Crystal, Symmetry, Case, Method, Remark, E(0/−1) - E_VBM [eV]
InAgS₂, I-42d, In antisite on the S site, ML-r2SCAN with HSE06 band edges, further charges may be stable, 1.5